# Values estimated by a neural network for real and hypothetical materials

We ran ML-r²SCAN on rhombohedral Sc₈CSe₃O₃ (R3̄m) and found that its interband imaginary permittivity ε″ at 1.25 eV is 18.
We ran ML-r²SCAN on tetragonal TiFeVCa (P4mm) and found that its interband imaginary permittivity ε″ at 1.25 eV is 27.
When monoclinic MgIrEu₃ (P2₁/m) is calculated with ML-r²SCAN, the interband imaginary permittivity ε″ at 1.25 eV is 21.
When Y3GeSe2 (Immm) is calculated with ML-r²SCAN, the interband imaginary permittivity ε″ at 1.25 eV is 1.9.
We ran ML-r²SCAN on tetragonal BaHfMgZn (P4mm) and found that its interband imaginary permittivity ε″ at 1.25 eV is 28.
We ran ML-r²SCAN on orthorhombic V₄Mo₃Tc (Pmmm) and found that its interband imaginary permittivity ε″ at 1.25 eV is 35.
We ran ML-r²SCAN on Ca6AgIn2 (I4/mmm) and found that its interband imaginary permittivity ε″ at 1.25 eV is 28.
When hexagonal Ca₆RhCu₂ (P6̄2m) is calculated with ML-r²SCAN, the interband imaginary permittivity ε″ at 1.25 eV is 26.